Estimates, from a fitted model

ML-estimated mean atomic volume [Å³]
CeLi2 | 26.9
KGe6Au4 | 20.4
V0.96Nb0.04S | 14.08
NbDySr2O6 | 14.10
Pb31Mn9 | 26.2
NdSb2Os | 23.4
Fe11Sb3 | 13.82
F3FeH3Mg3O3 | 9.29